Machine-learning estimates, not calculations

ML-estimated HSE06 gives a Cd atom occupying a Zr site paired with substitutional Mn on the Zr sublattice in monoclinic ZrO2 a binding energy of the pair in charge state -3 of -0.12 eV.
estimated HSE06 gives Ti on Si's site next to interstitial Mn in 4H-SiC a pair binding energy (Ti_Si(0) + Mn_i(0) → Ti_Si–Mn_i(0)) of 0.87 eV.
surrogate HSE06 gives a nearest-neighbor pair of N in place of one As atom and Ca in place of one B atom in c-BAs a fixed-charge binding energy for Ca_B(+1) + N_As(0) → Ca_B–N_As(+1) of 1.64 eV.
surrogate r2SCAN gives substitutional I on the Si sublattice diffusing with a Si vacancy carrying total charge +1 in Si (diamond-cubic) a long-range migration barrier of 1.84 eV.
ML-predicted HSE06 predicts that In on Mo's site next to interstitial O in bulk 2H-MoS2 (remark: shallow levels aren't counted) has a 0/-1 ionization level above the VBM of 0.03 eV.
ML-predicted HSE06 gives substitutional Mo on the Ga site as a nearest neighbour of Mo at a site normally held by Ga in β-Ga2O3 (remark: shallow levels aren't counted) a +4/+3 level below the conduction band minimum of 2.67 eV.
surrogate HSE06 gives a single S atom replacing O with substitutional Mg on the In site as its nearest neighbour in bixbyite In2O3 a binding energy of the neutral pair of 1.2 eV.
ML-predicted HSE06 gives the Ge_B substitutional defect in the first coordination shell of the B_i defect in bulk hexagonal BN an association energy for Ge_B(-1) + B_i(-1) → Ge_B–B_i(-2) of 1.54 eV.
estimated HSE06 predicts that the La-on-Zr substitution adjacent to an extra Na atom between lattice sites in ZrSiO4 (space group I41/amd) has a binding energy associated with La_Zr(0) + Na_i(+1) → La_Zr–Na_i(+1) of 0.22 eV.
ML-estimated HSE06 gives F on the N sublattice next to one N atom in an interstitial position in hexagonal GaN a binding energy (positive if they attract) (between neutral defects) of 2.71 eV.
ML-predicted r2SCAN predicts that substitutional Au on the Nb sublattice diffusing with a Nb vacancy in bcc Nb has a migration barrier of 1.26 eV.
ML-predicted HSE06 predicts that the H_i-Li_i complex in SiGe, ordered as zinc blende (the real alloy is random) has a binding energy in the neutral charge state of 1.69 eV.
surrogate HSE06 predicts that the Te_O-Te_O pair in polar orthorhombic HfO2 has a pair binding energy at total charge +2 of 1.47 eV.
ML-estimated HSE06 predicts that the F_O-Te_O complex in anatase TiO2 has a neutral complex dissociation energy of 0.19 eV.
ML-estimated HSE06 predicts that the nearest-neighbour pair of Cd occupying one Ge site and the Ge monovacancy in hexagonal GeO2 has a charge-conserving binding energy for Cd_Ge(-2) + v_Ge(0) → Cd_Ge–v_Ge(-2) of 1.61 eV.
ML-HSE06 gives the P_Zn-Sb_Ga complex in crystalline InGaZnO4, with Ga and Zn ordered in rows (remark: shallow levels aren't counted) a transition level above valence band (+5/+3) of 1.6 eV.
surrogate HSE06 gives the Sn_Si-K_i pair in α-quartz SiO2 (remark: shallow levels aren't counted) a transition level above valence band (+1/-1) of 4.98 eV.
ML-predicted HSE06 predicts that substitutional Cd on the Hf site paired with the Be_Hf substitutional defect at nearest-neighbour distance in hafnon, HfSiO4 has an association energy for Be_Hf(-1) + Cd_Hf(-1) → Be_Hf–Cd_Hf(-2) of 0.8 eV.
estimated HSE06 gives Ga on O's site next to N on Si's site in Si2N2O (space group Cmc21) (remark: shallow levels aren't counted) a -2/-3 thermodynamic level (from VBM) of 5.67 eV.
ML-predicted HSE06 predicts that Fe on In's site next to Si on In's site in CuAu-I ordered InGaAs2 (an ordered alloy) has a binding energy of the complex formed via Fe_In(0) + Si_In(+1) → Fe_In–Si_In(+1) of 0 eV.
estimated HSE06 predicts that substitutional Li on the Mg site and the Y_Mg substitutional defect on neighbouring sites in MgO (space group Fm-3m) has a binding energy with the Fermi level at the conduction band's bottom of 0.47 eV.
ML-estimated HSE06 gives Zr at a site normally held by Zn directly beside Ti at a site normally held by Zn in wurtzite ZnO a fixed-charge binding energy for Ti_Zn(+1) + Zr_Zn(+2) + e⁻ → Ti_Zn–Zr_Zn(+2) of -0.34 eV.
estimated r2SCAN gives interstitial Ba atoms in charge state +2 in zinc-blende GaAs a migration barrier of 1.32 eV.
ML-HSE06 predicts that Si on La's site next to Zn on La's site in hexagonal La2O3 (remark: shallow levels aren't counted) has a location of ε(0/-2) above the valence band edge of 4.67 eV.